* LaHf3Al2RuN in I-4m2, Al and Hf on each other's sites, charge: 0: ML-DFT-r2SCAN antisite pair formation energy (nearby sites) 1.9 eV
* monoclinic BiTa$_{3}$S$_{9}$ in P2$_{1}$/m, monoclinic, pair of Bi_Ta and Ta_Bi antisite defects, charge: 0: ML-DFT-r2SCAN antisite pair formation energy (nearby sites) 2.4 eV
* hexagonal Ca$_{2}$Zn$_{2}$GeBi in P-6m2, hexagonal, pair of Ca_Ge and Ge_Ca antisite defects, charge: 0: ML-DFT-r2SCAN antisite pair formation energy (nearby sites) 3.3 eV
* monoclinic SrCaCuO$_{3}$ in C2/m, monoclinic, pair of Cu_Ca and Ca_Cu antisite defects, charge: 0: ML-DFT-r2SCAN antisite pair formation energy (nearby sites) 2.5 eV
* cubic PdGe$_{2}$In in Fm-3m, cubic, pair of In_Pd and Pd_In antisite defects, charge: 0: ML-DFT-r2SCAN antisite pair formation energy (nearby sites) 0.8 eV
* trigonal Hf$_{3}$Mg$_{4}$Sc$_{4}$SnO$_{18}$ in P312, trigonal, pair of Hf_Sn and Sn_Hf antisite defects, charge: 0: ML-DFT-r2SCAN antisite pair formation energy (nearby sites) -0.2 eV
* ScRuPtSn in I-4m2, Pt and Ru on each other's sites, charge: 0: ML-DFT-r2SCAN antisite pair formation energy (nearby sites) 0.3 eV
* YFe2Ge2 in I4/mmm, Fe and Ge on each other's sites, charge: 0: ML-DFT-r2SCAN antisite pair formation energy (nearby sites) 2.3 eV